Surrogate-model predictions for materials that may not exist (not first-principles results).

ML-hybrid DFT (HSE06) run on SrPb4Se5 [I4/m, no. 87] finished: predicted band gap = 1.5 eV
ML-hybrid DFT (HSE06) run on ordered SiSb0.5As1.5 [Pbam, no. 55] finished: predicted band gap = 1.5 eV
ML-hybrid DFT (HSE06) run on Ca2PtGe2Si [Fmmm, no. 69] finished: predicted band gap = 0.0 eV
ML-hybrid DFT (HSE06) run on NaCsHgBr4 [Imma, no. 74] finished: predicted band gap = 3.0 eV
ML-hybrid DFT (HSE06) run on BaPbBrClF2 [P4mm, no. 99] finished: predicted band gap = 4.6 eV
ML-hybrid DFT (HSE06) run on VMnAuGa [I-4m2, no. 119] finished: predicted band gap = 0.0 eV
ML-HSE06 with spin-orbit coupling run on BaSnAsO [P63mc, no. 186] finished: predicted band gap = 0.0 eV
ML-hybrid DFT (HSE06) run on Dy3LuO6 [Ia-3, no. 206] (remark: 4f levels left out) finished: predicted band gap = 5.3 eV
ML-hybrid DFT (HSE06) run on Mg11ZnSe12 [P3m1] finished: predicted band gap = 3.2 eV
ML-HSE06+D3 run on LiBr [Cmcm] finished: predicted band gap = 6.2 eV
ML-hybrid DFT (HSE06) run on SmTa3O9 [Pnma] (remark: 4f levels left out) finished: predicted band gap = 4.5 eV
ML-DD-RSH-CAM run on La2Be2O5 [P2/m] finished: predicted band gap = 6.6 eV